## K(110) on MgTiO3(10−14) (ilmenite structure)
ML-r²SCAN+rVV10 results
remark: this method failed a lab check
work of adhesion (capped at twice the metal surface energy): 0.265 J/m²

## AgMg (110) on SiO2 (0001) (quartz type)
ML-r²SCAN+rVV10 results
remark: this method failed a lab check
work of adhesion (capped at twice the metal surface energy): 0.245 J/m²

## Ni (111) on Fe2P-type Pd2Si (11−21)
ML-r²SCAN+rVV10 results
remark: this method failed a lab check
work of adhesion (capped at twice the metal surface energy): 3.58 J/m²

## Pb (111) on rock salt-type VN (110)
ML-r²SCAN+rVV10 results
remark: this method failed a lab check
work of adhesion (capped at twice the metal surface energy): 0.93 J/m²

## TiAl (101) on MnP-type NiSi (111)
ML-r²SCAN+rVV10 results
remark: this method failed a lab check
work of adhesion (capped at twice the metal surface energy): 3.46 J/m²

## Ta (110) on orthorhombic perovskite-type CaZrO3 (001)
ML-r²SCAN+rVV10 results
remark: this method failed a lab check
work of adhesion (capped at twice the metal surface energy): 2.25 J/m²

## Fe (110) on spinel-type MgAl2O4 (001)
ML-r²SCAN+rVV10 results
remark: this method failed a lab check
work of adhesion (capped at twice the metal surface energy): 0.96 J/m²

## Ta (110) on orthorhombic perovskite-type NaTaO3 (001)
ML-r²SCAN+rVV10 results
remark: this method failed a lab check
work of adhesion (capped at twice the metal surface energy): 2.21 J/m²

## Sc (0001) on TiSi2 (001) (C54 type)
ML-r²SCAN+rVV10 results
remark: this method failed a lab check
work of adhesion (capped at twice the metal surface energy): 3.10 J/m²

## Tl (0001) on GeO2 (100) (rutile type)
ML-r²SCAN+rVV10 results
remark: this method failed a lab check
work of adhesion (capped at twice the metal surface energy): 0.52 J/m²

## Tl (0001) on niobium monoxide-type NbO (110)
ML-r²SCAN+rVV10 results
remark: this method failed a lab check
work of adhesion (capped at twice the metal surface energy): 0.94 J/m²

## Os (0001) on ZrO2 (100) (polar orthorhombic hafnia type)
ML-r²SCAN+rVV10 results
remark: this method failed a lab check
work of adhesion (capped at twice the metal surface energy): 1.74 J/m²

## Co (0001) on Hf-terminated aluminium diboride-type HfB2 (0001)
ML-r²SCAN+rVV10 results
remark: this method failed a lab check
work of adhesion (capped at twice the metal surface energy): 4.95 J/m²

## Cu (001) on β-NaFeO2-type MgSiN2 (100)
ML-r²SCAN+rVV10 results
remark: this method failed a lab check
work of adhesion (capped at twice the metal surface energy): 1.92 J/m²

## RuAl (110) on Ta-terminated TaN (10−12) (tungsten carbide type)
ML-r²SCAN+rVV10 results
remark: this method failed a lab check
work of adhesion (capped at twice the metal surface energy): 4.28 J/m²

## Ir (001) on TiO2-terminated cubic perovskite-type SrTiO3 (001)
ML-r²SCAN+rVV10 results
remark: this method failed a lab check
work of adhesion (capped at twice the metal surface energy): 1.88 J/m²

## Ga(010) on C(110) (diamond structure)
ML-r²SCAN+rVV10 results
remark: this method failed a lab check
work of adhesion (capped at twice the metal surface energy): 2.57 J/m²

## Rh (111) on N-terminated ε-Fe2N-type Ta2N (11−21)
ML-r²SCAN+rVV10 results
remark: this method failed a lab check
work of adhesion (capped at twice the metal surface energy): 3.45 J/m²

## W(110) on VSi2(11−21) (C40 structure)
ML-r²SCAN+rVV10 results
remark: this method failed a lab check
work of adhesion (capped at twice the metal surface energy): 4.70 J/m²

## Zn (0001) on Pt-terminated delafossite-type PtCoO2 (0001)
ML-r²SCAN+rVV10 results
remark: this method failed a lab check
work of adhesion (capped at twice the metal surface energy): 1.18 J/m²

## Ir (111) on orthorhombic perovskite-type LaInO3 (010)
ML-r²SCAN+rVV10 results
remark: this method failed a lab check
work of adhesion (capped at twice the metal surface energy): 2.15 J/m²

## Au (001) on rock salt-type KBr (110)
ML-r²SCAN+rVV10 results
remark: this method failed a lab check
work of adhesion (capped at twice the metal surface energy): 0.470 J/m²

## TiAl (101) on thortveitite-type Sc2Si2O7 (111)
ML-r²SCAN+rVV10 results
remark: this method failed a lab check
work of adhesion (capped at twice the metal surface energy): 1.33 J/m²

## TiAl (101) on Ta-terminated aluminium diboride-type TaB2 (0001)
ML-r²SCAN+rVV10 results
remark: this method failed a lab check
work of adhesion (capped at twice the metal surface energy): 4.14 J/m²